Note: every value here is a machine-learned estimate of the named method's result; none was calculated or measured. Some random noise has been added.

The predicted binding energy (positive if they attract) (between neutral defects) for the Mo interstitial paired with substitutional Hf in Si, using ML-predicted HSE06, is 1.6 eV.
For the binding energy (positive if they attract) (between neutral defects) of a boron–manganese defect pair (B_i–Mn_i) in zincblende SiGe (an ordered alloy), ML-predicted HSE06 yields 2.3 eV.
The value we adopt for the ML-predicted HSE06 pair binding energy (neutral pair from neutral constituents, > 0 is attractive) of Ta on Si's site next to interstitial Hf in zinc-blende SiGe (F-43m, an ordered alloy) is 1.3 eV.
Estimated pairing energy (positive means attraction) for neutral defects for a F–S defect pair (F_Ge–S_i) in diamond-cubic germanium (Fd-3m) (ML-predicted HSE06): 2.6 eV.
Density functional theory with ML-predicted HSE06 puts the incremental binding energy (separate cluster and interstitial minus the combined complex, all neutral) for the complex formed when an extra chlorine atom between lattice sites joins a vacancy with three Ga on neighbouring lattice sites in diamond-cubic Ge (Fd-3m) at 4.4 eV.
System: a Be_Si-Sr_Si pair in Si-I; functional: ML-predicted HSE06; binding energy (positive if they attract) (between neutral defects): 2.3 eV.
ML-predicted HSE06 | a vacancy with three Al and one Se on neighbouring lattice sites in Si-I (remark: all defects neutral) | total binding energy | 6.0 eV
The ML-predicted HSE06 value of the interstitial-to-cluster binding energy for Si-I containing interstitial sodium attached to a vacancy decorated with one Ga on adjacent substitutional sites (remark: all defects neutral) is 2.5 eV.
Property: binding energy (positive if they attract) (between neutral defects); system: the (Pd<sub>i</sub> + La<sub>Ge</sub>) complex in zinc blende Si<sub>0.5</sub>Ge<sub>0.5</sub> (chemically ordered alloy); ML-predicted HSE06 value: 2.2 eV.
Density functional theory with ML-predicted HSE06 puts the total neutral-cluster binding energy for a complex of one vacancy and two B and one Be on adjoining lattice sites in diamond cubic silicon at 2.6 eV.
In the ML-predicted HSE06 description of a complex of a bromine-on-silicon substitution and interstitial carbon in zinc-blende SiGe (alloy in an ordered configuration), the association energy for neutral pair from neutral constituents (positive means attraction) is about 1.5 eV.
The ML-predicted HSE06 prediction for the binding energy of the added interstitial of interstitial ruthenium attached to a cluster of four Ge substituted next to a vacancy in silicon-I (remark: all defects neutral) is 3.2 eV.
For a system consisting of the iron interstitial attached to the As3V complex in diamond-cubic germanium, the ML-predicted HSE06 incremental binding energy (separate cluster and interstitial minus the combined complex, all neutral) is about 3.3 eV.
Entry for O on Si's site next to interstitial Cl in diamond cubic Si (Fd-3m): ML-predicted HSE06 binding energy (positive if they attract) (between neutral defects) = about 3.14 eV.
Within the ML-predicted HSE06 approximation, the binding energy (positive if they attract) (between neutral defects) for germanium-site silver adjacent to silicon-site barium in zincblende GeSi (F-43m, alloy with ordered site occupancy) takes the value 1.8 eV.
